Properties predicted by machine learning for materials that may not exist:

| Formula | Space group | Theory | Result |
|---|---|---|---|
| ZnPbSi₂O₆ | C2/c | ML-r2SCAN+U | m*_DOS (electrons) 1.56 mₑ |
| orthorhombic Cu₂ZnSiS₄ | - | ML-r2SCAN | maximum piezoelectric energy-harvesting figure of merit (FOM) 0.45 GPa |